These calculated values have been blurred a little, so none is exact.

Approximate r2SCAN+rVV10 with HSE06 band edges | the I41/a SrMoO4(112)/R-3m RbLuO2(10-14) interface | conduction band offset (SrMoO4 relative to RbLuO2) | about -1.73 eV
Result for the P4mm BaTiO3(110)/P31c Si3N4(10-10) interface, approximate r2SCAN+rVV10 with HSE06 band edges level, conduction band offset (BaTiO3 relative to Si3N4): -4.68 eV.
The table lists the approximate r2SCAN+rVV10 with HSE06 band edges conduction band offset (CaSnF6 relative to Ba2TiO4) for the R-3 CaSnF6(01-12)/P21/c Ba2TiO4(001) interface as -2.0 eV.
For the conduction band offset (ZnTe relative to NiFe2O4) for F-43m ZnTe(110) on Imma NiFe2O4(100) [spinel (110)], the approximate r2SCAN+rVV10 with HSE06 band edges value is about 0.83 eV.
Next is the Pm-3m CsPbCl3(100)/Fd-3m Co3O4(100) interface, where approximate r2SCAN+rVV10 with HSE06 band edges puts the conduction band offset (CsPbCl3 relative to Co3O4) at 0.5 eV.
The conduction band offset (ZrSe2 relative to Mg4Ta2O9) that approximate r2SCAN+rVV10 with HSE06 band edges assigns to P-3m1 ZrSe2(0001) on P-3c1 Mg4Ta2O9(0001) is -4.5 eV.
Using approximate r2SCAN+rVV10 with HSE06 band edges, we find that the conduction band offset (AlTaO4 relative to CaO2) for the Pbcn AlTaO4(010)/I4/mmm CaO2(001) interface is -0.4 eV.
